| Compound | Space group | System | Method | Remark | Result |
|---|---|---|---|---|---|
| (01-11)-oriented V2AlSr3O9 surface | P-3m1 | - | ML-RPBE | - | ΔE_O (RPBE) 0.54 eV |
| SrTi11O20 | Pm | - | ML-HSE06 | - | predicted band gap 1.23 eV |
| a-SiO2/a-HfO2 heterostructure with a ternary oxide interlayer of 75 cation% Ba and 25 cation% Zr | - | - | ML-r2SCAN | a learned potential made the glass; this method failed a lab check; the HfO2 is largely crystalline | shift in threshold voltage -1.134 V |
| Mg2SeS | R-3m | for T = 300 K | ML-r²SCAN+rVV10 | - | phonon thermal conductivity of the isotopically pure crystal 6.1 W/(m K) |
| bilayer CoNiTe2 | - | - | ML-r²SCAN+rVV10 | this method failed a lab check | separation work 0.470 J m⁻² |
| GaLiTe2 | I-42d | - | ML-HSE06 | - | electronic contribution to the dielectric constant 6.33 |
| a-Nb0.93Al0.07O2.43 | - | - | ML-r²SCAN+rVV10 | a learned potential made the glass | mass density 4.07 g cm⁻³ |
| AgTaO3/Ca0.5Ba0.5HfO3 grown on SrZrO3(001) | - | - | an ML model of a dielectric-dependent hybrid + SOC | this method failed a lab check | valence band offset (AgTaO3 relative to Ba0.5Ca0.5HfO3) 1.00 eV |
| crystalline CrMoN2 electrode on HfSiO4 | - | - | ML-r2SCAN | a learned potential made the glass; this method failed a lab check | EWF 4.27 eV |
| MgBaS2 | I-42d | (102) surface, from the bulk band edges | ML-r2SCAN | - | IP 5.08 eV |
| film of hexagonal ThNi2(10-11) on monoclinic InGa3N4(010) [wurtzite (11-20)] | - | - | ML-r²SCAN+rVV10 with HSE06 band edges | this method failed a lab check | ΦBn 0.32 eV |
| Zn0.1875Mg0.8125S0.0625Se0.9375/CdS grown on InP(110) | - | - | ML-HSE06 + SOC | this method failed a lab check | valence band offset (Zn0.1875Mg0.8125S0.0625Se0.9375 relative to CdS) -0.10 eV |